These calculated values have been blurred a little, so none is exact.

For the valence-band edge of the bottom layer above that of the top layer for MoTeSe on Mo0.25W0.75Se2 (remark: this method failed a lab check: barrier for holes), the approximate r2SCAN+rVV10 with HSE06 band edges value is about 0.42 eV.
The approximate r2SCAN meta-GGA number for the (0/-1) CTL above the VBM of B at the Ga position paired with a Ga antisite on the As site (B_Ga–Ga_As) in zinc blende gallium arsenide (remark: B_Ga–Ga_As can rearrange into a lower defect) is about 0.63 eV.
For a Zn vacancy paired with interstitial H (V_Zn–H_i) in cubic zinc selenide, the association energy (positive = bound) for neutral pair from neutral constituents expected from approximate HSE06 hybrid DFT is 2.70 eV.
If approximate r2SCAN meta-GGA is used for a substitutional Au dopant paired with interstitial C (Au_Si–C_i) in diamond cubic silicon (Fd-3m) (remark: Au_Si–C_i can rearrange into a lower defect), the resulting association energy (positive = bound) for (Au_Si-C_i)⁻² formed from Au_Si⁻¹ + C_i⁻¹ is about 1.0 eV.
As for N at the O position paired with interstitial H (N_O–H_i) in wurtzite zinc oxide (P6_3mc), the (+1/0) CTL above the VBM with approximate PBE0 comes out at about 1.0 eV.
Modelling Zn in an hcp Co matrix (T = 400 K) with approximate r2SCAN meta-GGA, one finds that the free energy of grain boundary segregation is -0.2 eV.
For the valence-band edge of the film above that of the substrate for tetragonal AgAuF4(110)/trigonal HfSe2(0001), the approximate r2SCAN+rVV10 with HSE06 band edges value is -0.78 eV.
Using approximate HSE06 hybrid DFT, we find that the max. E_TS over solute jumps for diffusion of Ga-site Zn via Ga vacancies in cubic GaAs (gallium arsenide) (F-43m, zinc-blende, q = -4) (remark: The guest and the vacancy have formal charges of one sign, so they may repel, and be kept together only by the definition) is 2.16 eV.
If you need the association energy (positive = bound) for neutral pair from neutral constituents for O at the S position paired with interstitial H (O_S–H_i) in 2H-tungsten disulfide, approximate HSE06 hybrid DFT gives about 0.53 eV.
For the metastable (-1/-2) CTL above the VBM of Y at the Hf position paired with interstitial Li (Y_Hf–Li_i) in monoclinic hafnium oxide (P2_1/c) (remark: some electrons of Y_Hf–Li_i(-2) may be the host's own), approximate r2SCAN meta-GGA yields about 4.57 eV.
We consider La on Al's site next to interstitial O in alpha-Al2O3 (R-3c), for which the approximate r2SCAN meta-GGA association energy (positive = bound) for (La_Al-O_i)⁺² formed from La_Al⁺¹ + O_i⁺¹ is about 0.51 eV.
The value we adopt for the approximate HSE06 hybrid DFT (+1/0) CTL above the VBM of C on N's site next to a vacancy of B in BN (F-43m) (remark: C_N–v_B(+1) can rearrange into a lower defect; C_N–v_B can rearrange into a lower defect) is -0.2 eV.
For As- or P-site Te at the In0.5Ga0.5As-on-InP(001) interface (1.43 x 10^14 cm^-2), we find the approximate r2SCAN meta-GGA segregation energy E_seg from the InP interior to be about -0.2 eV.
We consider tetragonal AgAuF4(100)/hexagonal GaN(11-20), for which the approximate r2SCAN+rVV10 with HSE06 band edges valence-band edge of the film above that of the substrate is about -0.3 eV.
